GaAs (110) with a Bi₂Ti₄O₁₁ (201) overlayer by ML-r2SCAN+rVV10 (remark: this method failed a lab check) => work of separation 0.58 J/m²
monoclinic BiVO₄ (010) with an Ag (111) overlayer by ML-r2SCAN+rVV10 (remark: this method failed a lab check) => work of separation 0.73 J/m²
P63/mmc BN(0001) on P212121 SrF2(101) by ML-r2SCAN+rVV10 (remark: this method failed a lab check) => work of separation 0.32 J/m²
cubic TaN (100) with an AlTaO₄ (010) overlayer, fit 2 by ML-r2SCAN+rVV10 (remark: this method failed a lab check) => work of separation 1.78 J/m²
Fm-3m NbC(100) on Amm2 KNbO3(010), fit 4 by ML-r2SCAN+rVV10 (remark: this method failed a lab check) => work of separation 0.97 J/m²
monoclinic Ga₂O₃ (100) with a Bi₂S₃ (100) overlayer by ML-r2SCAN+rVV10 (remark: this method failed a lab check) => work of separation 0.34 J/m²
body-centered cubic W (100) with a Sn (101) overlayer by ML-r2SCAN+rVV10 (remark: this method failed a lab check) => work of separation 3.64 J/m²
rhombohedral CuAlO₂ (01-12) with a Ge₂Sb₂Te₅ (0001) overlayer by ML-r2SCAN+rVV10 (remark: this method failed a lab check) => work of separation 0.42 J/m²
GaS (0001) with an Ag₂F (01-11) overlayer by ML-r2SCAN+rVV10 (remark: this method failed a lab check) => work of separation 0.49 J/m²
rhombohedral Al₂O₃ (01-12) with a LaPd₃ (100) overlayer by ML-r2SCAN+rVV10 (remark: this method failed a lab check) => work of separation 1.66 J/m²
PdSi (101) with a Cr₂O₃ (01-12) overlayer by ML-r2SCAN+rVV10 (remark: this method failed a lab check) => work of separation 1.60 J/m²
LaH₂ (111) with a Fe₂B (101) overlayer by ML-r2SCAN+rVV10 (remark: this method failed a lab check) => work of separation 2.35 J/m²
AgGaTe₂ (101) with a RuO₂ (100) overlayer by ML-r2SCAN+rVV10 (remark: this method failed a lab check) => work of separation 0.84 J/m²
TiW (100) [bcc (100)] with a cubic CdS (100) overlayer by ML-r2SCAN+rVV10 (remark: this method failed a lab check) => work of separation 3.34 J/m²
ScPdSb (110) with an In (101) overlayer by ML-r2SCAN+rVV10 (remark: this method failed a lab check) => work of separation 1.44 J/m²
IrAs₃ (110) with a TiC (100) overlayer, fit 3 by ML-r2SCAN+rVV10 (remark: this method failed a lab check) => work of separation 1.55 J/m²
Gd₂O₃ (110) with a MgCl₂ (0001) overlayer by ML-r2SCAN+rVV10 (remark: this method failed a lab check) => work of separation 0.26 J/m²
hexagonal C (0001) with an InNbO₄ (110) overlayer by ML-r2SCAN+rVV10 (remark: this method failed a lab check) => work of separation 0.33 J/m²
BiI₃ (0001) with a trigonal GeO₂ (10-10) overlayer by ML-r2SCAN+rVV10 (remark: this method failed a lab check) => work of separation 0.39 J/m²
RhF₃ (01-12) with a tetragonal MoO₂ (100) overlayer by ML-r2SCAN+rVV10 (remark: this method failed a lab check) => work of separation 2.10 J/m²
HfB₂ (10-11) with a HfIr₃ (100) overlayer by ML-r2SCAN+rVV10 (remark: this method failed a lab check) => work of separation 5.13 J/m²
t-HfO₂ (001) with a MnAl (201) overlayer by ML-r2SCAN+rVV10 (remark: this method failed a lab check) => work of separation 1.42 J/m²
HfIr₃ (111) with an ilmenite-type CaSnO₃ (0001) overlayer, fit 3 by ML-r2SCAN+rVV10 (remark: this method failed a lab check) => work of separation 1.44 J/m²
C2/m Y2Si2O7(110) on Immm LiC(101), fit 3 by ML-r2SCAN+rVV10 (remark: this method failed a lab check) => work of separation 0.99 J/m²